Estimates, from a fitted model

Columns: ML-estimated Debye θ [kelvins]; ML-estimated T_m [K]
Ta₀.₉₇Zr₀.₀₃ 258, 3100
LuAu2 219, 1900
Ru₁.₀₂₆Ir₀.₀₅₄Ge 378, 1700
La₂ScTaO₆ 403, 2500
AsBiFeO 190, 1000
EuSe₁₃ 153, 600
LuW4Au 268, 2600
CaAg₅Ge 211, 1100
Ta₀.₉₂Zr₀.₀₈ 254, 3000
Mg₂Ni₉Tb 382, 1500
Sr₂MnZn₂P₂O₂ 290, 1500
YbFe 202, 1100
MnNi₀.₈V₀.₂Ge 370, 1300
ErCu₄Au 269, 1400
K3Mg3InGaSb5 199, 990
Cmcm K₂P₂La 245, 1300
SrRu₂ 217, 1500
MgSb2Ge 233, 770
VSeO 264, 1300
Cr₂O 537, 1900
LaSr₀.₅₁Ba₀.₄₉NiO₄ 369, 1800
MnZn2GeH2O6 381, 1200
Ru₀.₃₇Sn₀.₆₃ 315, 1500
Mn₁.₈Rh₀.₂ 409, 1500